## Ti–Si–O glass (19.7 at.% Ti, 13.7 at.% Si and 66.7 at.% O)
ML-r2SCAN results
remark: a learned potential made the glass
εs: 11.7

## CdMg3O14P4 in P2_1/c
ML-r2SCAN+U results
remark: without LO-TO splitting
ω_max(Γ): 1234 1/cm

## La2Pd4InSb3 in P-4m2
ML-r2SCAN results
Drude plasma energy ħΩ_p: 3.88 eV

## Cr3S12Sc2 in C2/m, (001)-oriented surface
ML-r2SCAN results
surface energy: 0.14 J/m^2

## Cs2Cu3S3Se2V in R3
ML-r2SCAN+rVV10 results
electron band mass: 4.3 m₀

## amorphous Ti17Se67Te16
ML-r2SCAN results
remark: a learned potential made the glass
εs: 17.9

## In4S7Sr5Te4 in Imm2
ML-r2SCAN results
κL (avg., isotopically pure, 300 K, r2SCAN-BTE): 1.24 W m-1 K-1

## ClDy2I4Li in R3m
ML-r2SCAN+D4 results
ΔEf: -1.65 eV per atom

## Ca4Ti4Ga4NiIr7 in I-4m2
ML-r2SCAN results
ΔEf: -0.76 eV per atom

## Be4O7Se in F-43m, (110)-oriented surface
ML-r2SCAN results
ionization potential: 7.87 eV

## Ag2In2TeSe3 in C2, interstitial H
ML-HSE06 results
remark: further charges may be stable
charge-state transition level (+1/0) referenced to the VBM: 0.94 eV

## amorphous SiO2/HfO2 with a dipole layer of B oxide
ML-r2SCAN results
remark: a learned potential made the glass; this method failed a lab check; the HfO2 is largely crystalline
Vth change: -0.140 V